Estimates, from a fitted model

For each compound: ML-estimated shear modulus [gigapascals]; ML-estimated bulk modulus [GPa]; ML-estimated melting point [K]
Ag0.4K0.6PtF4: 16 44.8 804
HgCu2Al: 33 109 954
Ba0.92Ni4Sb10.43Sn1.57: 43 77 1086
TiAl0.05B1.92: 250 244 3295
Gd2NiO7Sm2: 73 153 2282
CaMg0.95Cu0.05Si2O6: 73 117 1674
TiCoF6: 25 14.6 941
Ce2Ti2O7: 73 161 2173
La0.005Ga0.995HO2: 76 126 1269
Cu2ZnTiSb2: 44 85 1129
HfCo6Si4: 120 207 1872
AlHf2N: 110 180 2536
InFe3: 44 111 1420
MoP0.99Sn0.01: 140 215 2200
W3SnMn3O13: 53 132 1432
Al2BaEr2O7: 100 163 2051
TmBr3: 9 17.3 1174
Co0.02Fe1.98SiO4: 52 141 1606
Co2Cd4Ge3: 45 93 917
tetragonal Hf3B2 (No. 127): 110 172 2513
MgNb: 42 83 1514
Gd1.69Y0.31O3: 61 138 2523
LaO2: 61 146 2513
Hf2SN2: 90 179 2665